These calculated values have been blurred a little, so none is exact.

The (+/-) charge transition level above the VBM that approximate HSE assigns to the gallium–silicon complex (Ga_Al–Si_Al) in aluminum nitride (AlN) is about 5.5 eV.
The approximate r²SCAN functional places the (+/0) charge transition level above the VBM for the gallium–gallium complex (Ga_Hf–Ga_Hf) in ordered Hf0.5Zr0.5O2 (Pc, no. 7, ordered arrangement of the alloy atoms) (remark: the host may rearrange around Ga_Hf–Ga_Hf(+1); a lower state of Ga_Hf–Ga_Hf(+1) may be missing; the host may rearrange around Ga_Hf–Ga_Hf(0)) at -1.01 eV.
The approximate r²SCAN data give the (+/0) charge transition level above the VBM for Na on Cu's site next to interstitial H in Cu2O (Pn-3m) as 0.01 eV.
Note on the lanthanum–oxygen complex (La_Ca–O_F) in calcium fluoride (CaF2) (Fm-3m, no. 225) (remark: the host may rearrange around La_Ca–O_F(+2)): (2+/+) charge transition level above the VBM with approximate HSE is about 1.65 eV.
The short answer is that the approximate r²SCAN (4+/3+) charge transition level above the VBM for the tungsten–vacancy complex (W_Hf–Va_O) in monoclinic hafnium oxide (P2_1/c, no. 14) is 1.4 eV.
Density functional theory with approximate HSE puts the (2+/0) charge transition level above the VBM for a vacant oxygen site in zinc oxide (ZnO) at about 1.6 eV.
What does approximate PBE0 give for the (+/0) charge transition level above the VBM of the aluminum–hydrogen complex (Al_Zr–H_i) in baddeleyite (zirconia)? about 0.84 eV.
The (+/0) charge transition level above the VBM that approximate r²SCAN assigns to the yttrium–yttrium complex (Y_Zr–Y_Zr) in monoclinic zirconia (remark: the host may rearrange around Y_Zr–Y_Zr(+1)) is -0.18 eV.
Based on approximate r²SCAN, the (0/-) charge transition level above the VBM for the antimony–zinc complex (Sb_Sn–Zn_Sn) in rutile tin dioxide is estimated at about -0.17 eV.
